Predictions of a model fitted to DFT for known or invented materials (not first-principles results).

| Crystal | Functional | Remark | Electron tunneling barrier [eV] |
|---|---|---|---|
| gallium nitride–a-SrTiO3 interface | ML-r2SCAN with hybrid band edges | a learned potential made the glass; this method failed a lab check | 1.69 |